formula & space group & functional & modulus of rigidity (G) [GPa] \\
\hline
Y6Pt5I4O5 & P1 & ML-r2SCAN meta-GGA & 20.0 \\
CuPdLaAs$_2$ & I$\bar{4}$m2, tetragonal & ML-r2SCAN meta-GGA & 27.5 \\